Machine-learning estimates, not calculations

ML-r²SCAN+rVV10 predicts that HfH2(112) on a LuMg(100) substrate has an ideal work of separation (W_sep) of 2.2 J m-2.
ML-r²SCAN+rVV10 gives Rh(001)/CuAl2-type Mo2B(101) (remark: this method has passed no lab check, and failed one on pairs that react) a separation work of 5.7 J m-2.